Predictions of a model fitted to DFT for materials that may not exist (not first-principles results).

We ran ML-hybrid DFT (HSE06) on amorphous Si0.66Ta0.17Y0.17OxNy (N/(N+O) = 0.3) (remark: a learned potential made the glass) and found that its estimated band gap including tail states is 3.8 eV.